| crystal | symmetry | method | result |
|---|---|---|---|
| Sc8SeS3O8 | P-1 | ML-HSE06, on the structure from r²SCAN | electronic permittivity in HSE06 5.27 |
| NaCsCl2 | R-3m | ML-DFT (r2SCAN) | electronic permittivity by r2SCAN 2.45 |
| triclinic HfCS4 | P-1 | ML-DFT (r2SCAN) | electronic permittivity 5.74 |
| orthorhombic Sr3ScInSb4 | Pmn2_1 | ML-r²SCAN and r²SCAN+rVV10 | electronic permittivity 9.8 |
| monoclinic Ba3Ca9Sn4Pb8O36 | Pm | ML-HSE06, on the structure from r²SCAN | electronic permittivity in HSE06 4.38 |
| FeSi4As4 | P1 | ML-DFT (r2SCAN) | electronic permittivity 16.4 |
| orthorhombic LuGe2O5F | Pnma | ML-DFT (r2SCAN) | electronic permittivity 3.61 |
| monoclinic Ga3WN5 | Pc | ML-DFT (r2SCAN) | electronic permittivity by r2SCAN 6.29 |
| orthorhombic tantalum pentoxide (Ta2O5) | Imma | ML-DFT (r2SCAN) | electronic permittivity 4.65 |
| triclinic PtC8O4F12 | P-1 | ML-DFT (r2SCAN) | electronic permittivity by r2SCAN 2.35 |
| triclinic CoFe7Mo12O48 | P1 | ML-HSE06, on the structure from r²SCAN+U | electronic permittivity 3.71 |
| rhombohedral Y4Tm2Se6S3 | R-3 | ML-DFT (r2SCAN) | electronic permittivity 6.01 |